# Surrogate-model predictions

ML-r²SCAN run on U2Ir3Ga [P63/mmc] finished: CIE 1976 lightness = 79.9
ML-r²SCAN run on La₄TaAs₃ [P4/mmm] finished: CIE 1976 lightness = 66.5
ML-r²SCAN run on Si4Sn3P2Rh27 [Cmcm] finished: CIE 1976 lightness = 82.9
ML-r²SCAN run on Nb₄Ni₃Pd₄Pt₂₁ [R3m] finished: CIE 1976 lightness = 84.3
ML-r²SCAN run on Tm₄P₃S [I4/mmm] finished: CIE 1976 lightness = 59.9
ML-r²SCAN run on Y4Mg8ZnIn7 [Cmcm] finished: CIE 1976 lightness = 83.2
ML-r²SCAN run on Pt3Au7 [C2/m] finished: CIE 1976 lightness = 81.9
ML-r²SCAN run on Ca₂Cu₂Pd₃Au₅ [C2/m] finished: CIE 1976 lightness = 79.3